Estimated by a model fitted to DFT

We ran surrogate HSE06 on a nearest-neighbor pair of a Mn_i interstitial and an extra, interstitial copper atom in 4H-SiC in P63mc and found that its fixed-charge binding energy for Cu_i(+1) + Mn_i(+2) → Cu_i–Mn_i(+3) is -0.42 eV.

We ran ML-estimated HSE06 on Ni at an interstitial site immediately neighbouring substitutional P on the O site in rutile SnO2 and found that its binding energy (positive if they attract) (between neutral defects) is 1.45 eV.

When a Lu atom occupying a Hf site paired with an extra, interstitial Na atom in monoclinic HfO2 is calculated with ML-predicted HSE06, the charge-conserving binding energy for Lu_Hf(-1) + Na_i(+1) → Lu_Hf–Na_i(0) is 0.33 eV.

We ran surrogate HSE06 on a nearest-neighbor pair of La substituting for Ge and B at a Ge site in rutile GeO2 in P42/mnm and found that its charge-neutral pair binding energy is 1.81 eV.

We ran estimated HSE06 on a single Be atom replacing Al paired with Si occupying one Al site at nearest-neighbour distance in alpha-Al2O3 in R-3c and found that its neutral complex dissociation energy is 7.13 eV.

When the 1NN complex of one In atom in place of a host Zn atom with the Br_O substitutional defect in wurtzite ZnO is calculated with ML-estimated HSE06, the energy gain upon Br_O(+1) + In_Zn(+1) → Br_O–In_Zn(+2) is -0.75 eV.

When a complex of a single Sn atom replacing W and one Ge atom in place of a host W atom at nearest-neighbour separation in 2H-WSe2 is calculated with surrogate HSE06, the charge-neutral pair binding energy is -0.03 eV.

We ran ML-HSE06 on interstitial K next to interstitial Si in α-quartz SiO2 and found that its Fermi-level-dependent binding energy at the valence band's top is -1.55 eV.

When Nb on the Ga sublattice immediately neighbouring Ga at a site normally held by As in cubic GaAs is calculated with ML-predicted HSE06, the binding energy of the neutral pair is 1.87 eV.

We ran ML-estimated HSE06 on a complex of beryllium in place of one hafnium atom and a fluorine interstitial in hafnon (HfSiO4) and found that its pair binding energy (Be_Hf(0) + F_i(+1) → Be_Hf–F_i(+1)) is 2.19 eV.

When the B-on-Zr substitution immediately neighbouring Cl substituting for O in monoclinic ZrO2 is calculated with ML-HSE06, the association energy for B_Zr(-1) + Cl_O(+1) → B_Zr–Cl_O(0) is 2.13 eV.

We ran surrogate HSE06 on Bi on Ge's site next to a vacancy of Ge in alpha-Ge and found that its binding energy for Bi_Ge(+1) + v_Ge(-3) → Bi_Ge–v_Ge(-2) is 1.64 eV.

When Ta on B's site next to interstitial Na in cubic BN is calculated with ML-estimated HSE06, the binding energy of the complex formed via Ta_B(-1) + Na_i(0) + e⁻ → Ta_B–Na_i(-2) is 2.38 eV.

When the nearest-neighbour configuration of the Sc_Zr substitutional defect and one Ca atom in place of a host Zr atom in HfZrO4 in Pc (an ordered alloy) is calculated with ML-predicted HSE06, the binding energy (positive if they attract) (between neutral defects) is 0.75 eV.

When the nearest-neighbour pair of substitutional Cl on the O site and the C interstitial in Cu2O in Pn-3m is calculated with estimated HSE06, the E_B (neutral) is 0.82 eV.

When the Zr_Ge-Cu_i pair in SiGe, ordered as zinc blende (the real alloy is random) is calculated with ML-estimated HSE06, the binding energy (positive if they attract) (between neutral defects) is 0.37 eV.

When the nearest-neighbour pair of substitutional O on the N site and O substituting for N in wurtzite AlN in P63mc is calculated with ML-HSE06, the fixed-charge binding energy for O_N(-1) + O_N(+1) → O_N–O_N(0) is 1.17 eV.

We ran ML-HSE06 on a nearest-neighbor pair of interstitial manganese and lanthanum in place of one oxygen atom in hexagonal La2O3 and found that its complex binding energy, La_O(+1) + Mn_i(0) → La_O–Mn_i(+1) is 1.16 eV.

When substitutional P on the Mg sublattice paired with a Se_O substitution in periclase (MgO) is calculated with estimated HSE06, the binding energy (positive if they attract) (P_Mg(-1) + Se_O(0) → P_Mg–Se_O(-1)) is 1.44 eV.

We ran ML-HSE06 on the Be_In-O_i complex in bixbyite In2O3 and found that its equilibrium binding energy at the conduction band's bottom is 0.53 eV.

We ran ML-estimated HSE06 on the Al_Ga-B_Ga pair in beta-Ga2O3 in C2/m and found that its binding energy for E_F pinned at the host's own trapped hole's level is 0.04 eV.

We ran surrogate HSE06 on C on N's site next to Sb on Ga's site in wurtzite GaN in P63mc and found that its stabilization energy of the pair in C_N(-1) + Sb_Ga(+2) → C_N–Sb_Ga(+1) is 1.55 eV.

When a pair made of a vanadium substitutional and a vacancy in Si is calculated with ML-predicted HSE06 hybrid DFT, the binding energy (positive if they attract) (between neutral defects) is 1.9 eV.

When O occupying one C site and one Ru atom in place of a host C atom side by side in diamond (C) is calculated with ML-predicted HSE06, the fixed-charge binding energy for O_C(-1) + Ru_C(0) → O_C–Ru_C(-1) is 5.62 eV.